Estimates, from a fitted model

# ML-estimated volume modulus [gigapascals]; ML-estimated melting point [K]; ML-estimated highest phonon frequency [cm⁻¹]; ML-estimated shear modulus [GPa]; ML-estimated enthalpy of formation [eV/atom]
Ca(TeO3)2: 83, 1400, 775, 42.6, -1.8
SrFe2Sb2 (#139): 53, 1400, 229, 24.2, -0.42
MnBiNi: 79, 1100, 217, 36.5, -0.12
Co3Rh: 199, 1700, 253, 88, -0.02
O3Mg0.2Hf0.8: 137, 1700, 958, 57, -2.6
ZnV2: 145, 1600, 300, 68, -0.06
CdH2: 28.4, 450, 1407, 14.5, 0.17
Al2Zn3Ge6O18: 134, 1700, 946, 52, -2.2
GaBMo: 223, 1800, 637, 131, -0.36
Fe3Te12Al2Si3 (#230): 33.9, 970, 440, 19.1, -0.32
HfTi2: 103, 1900, 203, 44.4, -0.03
Sr2Y1.98Tm0.02Mn4O11.08: 143, 2000, 669, 76, -2.8
Li2Sb3Ir: 68, 1100, 325, 35.0, -0.50
CsEuMn4Bi3As7: 40.4, 1100, 259, 24.1, -0.40
LaMn0.9Ga0.1O3: 137, 2000, 635, 65, -3.0
Ca3Ho2O6: 113, 2400, 621, 65, -3.6
divanadium trisulfide: 88, 1500, 415, 49.5, -1.1
Ti2.92Si0.08O5: 190, 2000, 759, 74, -3.2
Ce2Te4HO12: 52, 1200, 1215, 26.6, -2.0
K3OsBr7: 13.0, 710, 245, 6.1, -1.2
scandium(III) iodide: 13.9, 1000, 248, 9.2, -1.4
Fe2C3 (#194): 229, 1600, 1002, 122, 0.20
Y6OsO12: 155, 2200, 751, 70, -3.4
SrKF3: 43.7, 1400, 340, 22.8, -3.7
FeHf2LaO11Zr2: 169, 2100, 797, 75, -3.4
rubidium tribromide: 8.1, 480, 235, 4.33, -1.1
Bi6PbSe10: 44.2, 980, 171, 20.7, -0.32
Sc2ZnSnSb4: 59, 1100, 224, 25.1, -0.52
Ba3Ga2Fe3: 30.3, 930, 255, 11.2, -0.10
Co2Re2S7: 73, 1300, 432, 49.0, -0.54
Tl1.9Cd0.1Mn2O7: 204, 1400, 693, 69, -1.5
PbBiO2F: 53, 1100, 577, 23.2, -1.6